Crystal, Symmetry, Theory, Result
C12H14N4O5, P-1, ML-r2SCAN + spin-orbit coupling, valence spin splitting coefficient α 0.0000 eV Å
Bi₂GaLaS₆, P1̄, ML-r2SCAN+rVV10 shifted to the HSE06 gap, refractive index at long wavelengths 2.86
InTaRu₂, C2/m, ML-r2SCAN+rVV10, states at the Fermi level 0.178 per eV per atom
ZrNb₃P₆O₂₄, Cc, ML-r2SCAN, vibrational free energy (200 K) 81.1 meV/atom
P22H34MnN6O12, P-1, ML-r2SCAN+rVV10, electron density of states mass 5.8 m_e
AlAuSc₂, Fm3̄m, ML-r2SCAN, reflectance (550 nm) 44.8 %
Ti12Sn3Bi, Pmmm, ML-r2SCAN, reflectance (633 nm) 55.5 %
Y4CS3, I4/mmm, ML-r2SCAN, bulk over shear modulus 1.46
Pd₂In, Imma, ML-r2SCAN, permittivity at 633 nm (ε1) -7.4
Rh₂AlV, I4/mmm, ML-PBEsol, size of the spin polarisation at Fermi level 1.3 %
SeS₂, P4/n, ML-r2SCAN, predicted gap slope with log volume 2.13 eV
GeBr₂, Im3̄m, ML-r2SCAN + spin-orbit coupling, conduction spin splitting coefficient α 0.0000 eV Å